Note: every value here is a machine-learned estimate of the named method's result; none was calculated or measured. Some random noise has been added.

ML-estimated HSE06 predicts the binding energy (cost of moving the two defects far apart, all species neutral) for Ni substituting for Ga adjacent to a single In vacancy in In0.5Ga0.5As, with In and Ga in alternate (001) planes (the real alloy is mostly random) to be -0.24 eV.
With exchange and correlation described by ML-estimated r2SCAN+rVV10, the relaxed separation work for Sn(100) in contact with WB(110) (α-MoB structure) across an interface containing Cl impurities at 1.3e15 cm⁻² (remark: this method has passed no lab check, and failed one on pairs that react) is 1.38 J/m².
When the As_Y substitutional defect and the C_i defect side by side in Y2O3 (remark: all defects neutral) is treated with ML-estimated HSE06, the binding energy is about 3.9 eV.
Within the ML-estimated HSE06 approximation, the binding energy (neutral pair relative to its separate neutral parts, positive if bound) for one Ru atom in place of a host Zn atom and one Cr atom in an interstitial position side by side in ZnSe takes the value about 2.1 eV.
System: substitutional Cr on the Si site immediately neighbouring interstitial S in SiGe (F-43m); functional: ML-estimated HSE06; neutral-pair binding energy: 1.6 eV.
Method: ML-estimated r2SCAN+rVV10; property: relaxed interfacial work of separation; structure: Sn(100) in contact with rock salt-type NbN(001) across an interface containing H at a dose of 9.3e14 cm^-2 (remark: this method has passed no lab check, and failed one on pairs that react); value: 0.5 J/m².
This section concerns Au(001) deposited over B at an areal density of 8.3 nm^-2 on bixbyite-type In2O3(110) (remark: this method failed a lab check: a work of adhesion's change between two substrates), whose relaxed adhesion energy (work per area to split the interface, minimized over which surface keeps the impurity) in ML-estimated r2SCAN+rVV10 is 1.1 J/m2.
In this work, the relaxed work of separation (cost per unit area of detaching the film, with the impurity on the more favourable face) for the Mo(110)/TaN-ended Ta2N(10-11) (ε-Fe2N structure) stack with H impurities at 1.1e15 cm⁻² between the layers (remark: this method has passed no lab check, and failed one on pairs that react) at the ML-estimated r2SCAN+rVV10 level is about 2.4 J/m².
